Formula, Functional, Remark, Result
"In0.3125Al0.375Ga0.3125N/AlGaN (87.5% Al) heterojunction, coherently strained to (10−10)-oriented AlN", ML-HSE06 with spin–orbit coupling, this method failed a lab check, conduction band offset (Al0.875Ga0.125N relative to In0.3125Al0.375Ga0.3125N) 1.5 eV
"MgSTe (68.75% Te)/InAsSb (12.5% Sb) heterojunction, coherently strained to (110)-oriented Zn0.3125Mg0.6875Te", ML-HSE06 with spin–orbit coupling, this method failed a lab check, conduction band offset (InAs0.875Sb0.125 relative to MgS0.3125Te0.6875) -1.6 eV
"ZnCdS (6.25% Zn)/Al0.3125Ga0.6875As0.0625Sb0.9375 heterojunction, coherently strained to (110)-oriented InP", ML-HSE06 with spin–orbit coupling, this method failed a lab check, conduction band offset (Al0.3125Ga0.6875As0.0625Sb0.9375 relative to Zn0.0625Cd0.9375S) 0.8 eV
Hg0.6875Cd0.3125S0.8125Se0.1875/GaAs0.5Sb0.5 on GaAs(110), ML-HSE06 with spin–orbit coupling, this method failed a lab check, conduction band offset (GaAs0.5Sb0.5 relative to Hg0.6875Cd0.3125S0.8125Se0.1875) 1.1 eV
"InAs/InGaP (81.25% In) heterojunction, coherently strained to (001)-oriented InP", ML-HSE06 with spin–orbit coupling, this method failed a lab check, conduction band offset (In0.8125Ga0.1875P relative to InAs) 0.5 eV
"ZnCdSe (37.5% Zn)/InAlAs (81.25% In) heterojunction, coherently strained to (001)-oriented GaSb", ML-HSE06 with spin–orbit coupling, this method failed a lab check, conduction band offset (In0.8125Al0.1875As relative to Zn0.375Cd0.625Se) -0.2 eV
"In0.5625Ga0.4375As0.625P0.375/InAlAs (68.75% In) heterojunction, coherently strained to (001)-oriented InP", ML-HSE06 with spin–orbit coupling, this method failed a lab check, conduction band offset (In0.6875Al0.3125As relative to In0.5625Ga0.4375As0.625P0.375) 0.1 eV
In0.625Ga0.375P/Al0.9375Ga0.0625As on GaAs(001), ML-HSE06 with spin–orbit coupling, this method failed a lab check, conduction band offset (Al0.9375Ga0.0625As relative to In0.625Ga0.375P) 0.1 eV
"InAs/In0.75Al0.25As0.75Sb0.25 heterojunction, coherently strained to (001)-oriented Cd0.375Mg0.625Te", ML-HSE06 with spin–orbit coupling, this method failed a lab check, conduction band offset (In0.75Al0.25As0.75Sb0.25 relative to InAs) 0.4 eV
"ZnCdSe (37.5% Zn)/InAsP (43.75% P) heterojunction, coherently strained to (110)-oriented In0.875Al0.125As", ML-HSE06 with spin–orbit coupling, this method failed a lab check, conduction band offset (InAs0.5625P0.4375 relative to Zn0.375Cd0.625Se) -0.2 eV
"InAlAs (50% In)/AlAs heterojunction, coherently strained to (001)-oriented InP", ML-HSE06 with spin–orbit coupling, this method failed a lab check, conduction band offset (AlAs relative to In0.5Al0.5As) 0.1 eV
MgS0.375Se0.625/Hg0.1875Cd0.8125S on InP(001), ML-HSE06 with spin–orbit coupling, this method failed a lab check, conduction band offset (Hg0.1875Cd0.8125S relative to MgS0.375Se0.625) -1.5 eV
"In0.625Al0.25Ga0.125As/In0.1875Al0.6875Ga0.125As heterojunction, coherently strained to (001)-oriented GaAs", ML-HSE06 with spin–orbit coupling, this method failed a lab check, conduction band offset (In0.1875Al0.6875Ga0.125As relative to In0.625Al0.25Ga0.125As) 0.5 eV
"InGaP (75% In)/AlP heterojunction, coherently strained to (001)-oriented GaAs", ML-HSE06 with spin–orbit coupling, this method failed a lab check, conduction band offset (AlP relative to In0.75Ga0.25P) -0.2 eV
"GaAsSb (93.75% Sb)/SiGe (96.875% Ge) heterojunction, coherently strained to (001)-oriented GaAs0.9375Sb0.0625", ML-HSE06 with spin–orbit coupling, this method failed a lab check, conduction band offset (Si0.03125Ge0.96875 relative to GaAs0.0625Sb0.9375) -0.2 eV
In0.3125Al0.1875Ga0.5Sb/In0.125Al0.875Sb on GaSb(001), ML-HSE06 with spin–orbit coupling, this method failed a lab check, conduction band offset (In0.125Al0.875Sb relative to In0.3125Al0.1875Ga0.5Sb) 0.3 eV
GaAs/Cd0.0625Mg0.9375S0.5625Se0.4375 on GaAs(110), ML-HSE06 with spin–orbit coupling, this method failed a lab check, conduction band offset (Cd0.0625Mg0.9375S0.5625Se0.4375 relative to GaAs) 0.4 eV
"InGaAs (93.75% In)/Cd0.4375Mg0.5625S0.0625Se0.9375 heterojunction, coherently strained to (001)-oriented GaAs", ML-HSE06 with spin–orbit coupling, this method failed a lab check, conduction band offset (Cd0.4375Mg0.5625S0.0625Se0.9375 relative to In0.9375Ga0.0625As) 0.6 eV
In0.8125Ga0.1875As0.6875P0.3125/In0.75Al0.25As0.25P0.75 on In0.125Al0.875Sb(001), ML-HSE06 with spin–orbit coupling, this method failed a lab check, conduction band offset (In0.75Al0.25As0.25P0.75 relative to In0.8125Ga0.1875As0.6875P0.3125) 0.5 eV
GaAs0.6875Sb0.3125/Cd0.375Mg0.625S0.125Se0.875 on GaAs(001), ML-HSE06 with spin–orbit coupling, this method failed a lab check, conduction band offset (Cd0.375Mg0.625S0.125Se0.875 relative to GaAs0.6875Sb0.3125) -0.1 eV
"In0.5625Ga0.4375As0.25P0.75/Hg0.0625Mg0.9375S0.8125Te0.1875 heterojunction, coherently strained to (001)-oriented InP", ML-HSE06 with spin–orbit coupling, this method failed a lab check, conduction band offset (Hg0.0625Mg0.9375S0.8125Te0.1875 relative to In0.5625Ga0.4375As0.25P0.75) 0.6 eV
"SiGe (12.5% Ge)/SiGe (50% Ge) heterojunction, coherently strained to (001)-oriented Si", ML-HSE06 with spin–orbit coupling, this method failed a lab check, conduction band offset (Si0.5Ge0.5 relative to Si0.875Ge0.125) 0.1 eV
"InGaAs (18.75% In)/InAlAs (12.5% In) heterojunction, coherently strained to (001)-oriented GaAs", ML-HSE06 with spin–orbit coupling, this method failed a lab check, conduction band offset (In0.125Al0.875As relative to In0.1875Ga0.8125As) 0.3 eV
Al0.8125Ga0.1875Sb/In0.3125Al0.375Ga0.3125As0.3125Sb0.6875 on GaSb(001), ML-HSE06 with spin–orbit coupling, this method failed a lab check, conduction band offset (In0.3125Al0.375Ga0.3125As0.3125Sb0.6875 relative to Al0.8125Ga0.1875Sb) -0.5 eV
"AlGaP (93.75% Al)/In0.125Al0.1875Ga0.6875As heterojunction, coherently strained to (001)-oriented GaAs", ML-HSE06 with spin–orbit coupling, this method failed a lab check, conduction band offset (In0.125Al0.1875Ga0.6875As relative to Al0.9375Ga0.0625P) 0.3 eV
In0.1875Al0.625Ga0.1875As/InP on GaAs(001), ML-HSE06 with spin–orbit coupling, this method failed a lab check, conduction band offset (InP relative to In0.1875Al0.625Ga0.1875As) -0.5 eV
In0.75Ga0.25As0.9375P0.0625/AlAs0.625Sb0.375 on AlP0.1875Sb0.8125(001), ML-HSE06 with spin–orbit coupling, this method failed a lab check, conduction band offset (AlAs0.625Sb0.375 relative to In0.75Ga0.25As0.9375P0.0625) 0.9 eV
"In0.6875Al0.3125As0.625P0.375/Hg0.125Zn0.875S0.25Se0.75 heterojunction, coherently strained to (110)-oriented ZnSe", ML-HSE06 with spin–orbit coupling, this method failed a lab check, conduction band offset (Hg0.125Zn0.875S0.25Se0.75 relative to In0.6875Al0.3125As0.625P0.375) -0.1 eV
"InGaAs (62.5% In)/GaAsSb (62.5% Sb) heterojunction, coherently strained to (110)-oriented GaP0.25Sb0.75", ML-HSE06 with spin–orbit coupling, this method failed a lab check, conduction band offset (GaAs0.375Sb0.625 relative to In0.625Ga0.375As) 0.6 eV
InAs0.375P0.625/In0.375Al0.625As0.9375P0.0625 on Hg0.1875Cd0.8125S(001), ML-HSE06 with spin–orbit coupling, this method failed a lab check, conduction band offset (In0.375Al0.625As0.9375P0.0625 relative to InAs0.375P0.625) 0.6 eV
"AlGaAs (37.5% Al)/Al0.0625Ga0.9375As0.75Sb0.25 heterojunction, coherently strained to (110)-oriented Ge", ML-HSE06 with spin–orbit coupling, this method failed a lab check, conduction band offset (Al0.0625Ga0.9375As0.75Sb0.25 relative to Al0.375Ga0.625As) -0.2 eV
"GaAs/InAlAs (31.25% In) heterojunction, coherently strained to (001)-oriented In0.375Al0.625As", ML-HSE06 with spin–orbit coupling, this method failed a lab check, conduction band offset (In0.3125Al0.6875As relative to GaAs) 0.5 eV